{"formula": "PbZr0.5Sn0.5O3/Ba0.5Sr0.5Zr0.25Sn0.75O3, coherently strained to (001)-oriented Ba0.5Ca0.5Zr0.75Ti0.25O3", "xc": "an ML model of a dielectric-dependent hybrid+SOC", "remark": "this method failed a lab check", "ΔE_c (Ba0.5Sr0.5Zr0.25Sn0.75O3 relative to PbZr0.5Sn0.5O3) [eV]": 0.62}
{"formula": "a-(ZnO)0.809(P2O5)0.064(SnO2)0.074(HfO2)0.053", "xc": "ML-r2SCAN+rVV10", "remark": "a learned potential made the glass", "mass density [g/cm3]": 5.53}
{"formula": "RbTl(TeO4)2", "sg": "P-1", "xc": "ML-r²SCAN", "static k value": 9.8}
{"formula": "amorphous SiO2/HfO2 with a mixed-oxide dipole layer (50% Ce, 50% Dy)", "xc": "ML-r²SCAN", "remark": "a learned potential made the glass; this method failed a lab check; the HfO2 is largely crystalline", "V_th shift [V]": -0.445}
{"formula": "Ca2AlO3Br", "sg": "P4/nmm", "case": "neutral Ca vacancy, Ca-rich", "xc": "ML-r²SCAN", "formation energy [eV]": 9.12}
{"formula": "HfRhAl5", "sg": "P4/mmm", "case": "neutral V_Rh, Rh-rich conditions", "xc": "ML-r²SCAN", "formation energy [eV]": 3.64}
{"formula": "Mg3WO6", "sg": "R-3", "case": "H_i", "xc": "ML-HSE06", "remark": "further charges may be stable", "(0/+1) level relative to the valence band maximum [eV]": 3.83}
{"formula": "SiO2/HfO2 (amorphous, dipole layer: Y oxide)", "xc": "ML-r²SCAN", "remark": "a learned potential made the glass; this method failed a lab check; the HfO2 is largely crystalline", "V_th shift [V]": -0.389}
{"formula": "Ti2N/InP (001) contact", "xc": "ML-r²SCAN", "interfacial energy γ [J/m²]": 0.42}
{"formula": "Hg2GeO4", "sg": "Fddd", "case": "Hf_Ge", "xc": "ML-HSE06", "remark": "further charges may be stable", "(−1/0) level relative to the valence band maximum [eV]": 2.86}
{"formula": "Ru2TiGe", "sg": "Amm2", "xc": "ML-r²SCAN", "direction-averaged coefficient of linear thermal expansion (CLTE) at 300 K [ppm/K]": 7.8}
{"formula": "CaPb2O5", "sg": "P-1", "case": "Ca_i, defect formation energy minimized over growth conditions", "xc": "ML-r2SCAN with HSE06 band edges", "remark": "further charges may be stable", "E_form (E_F at midgap) [eV]": 1.00}
{"formula": "SnSiSe4", "sg": "P-42c", "xc": "ML-r2SCAN+rVV10", "formation enthalpy [eV atom⁻¹]": -0.39}
{"formula": "Cr2MoO6", "sg": "P-421m", "case": "(110) surface", "xc": "ML-RPBE", "RPBE adsorption energy of C [eV]": 3.65}
{"formula": "Be3Ru/a-Al2O3", "xc": "ML-r²SCAN", "remark": "a learned potential made the glass", "W_sep (unrelaxed) [J/m²]": 2.98}
{"formula": "TiIr2Al5", "sg": "I4/mmm", "xc": "ML-r2SCAN, from the Fermi surface", "average plasma frequency [eV]": 3.43}